Surrogate-model predictions

crystal & functional & remark & work of separation [J/m²] \\
\hline
Pnma Sb2Se3(101) on P-3m1 CaCd2P2(10-11) & ML-estimated r2SCAN+rVV10 & - & 0.48 \\
tetragonal InGaP$_{2}$(100) [zincblende (110)] with a bcc Nb(110) overlayer & ML-estimated r2SCAN+rVV10 & this method failed a lab check: work of separation & 2.8 \\
hexagonal CaAgP(10-10) with a trigonal Hf$_{2}$N$_{2}$S(0001) overlayer & ML-estimated r2SCAN+rVV10 & - & 1.09 \\
hexagonal Cd(0001) with a cubic YMg(111) overlayer & ML-estimated r2SCAN+rVV10 & - & 1.89 \\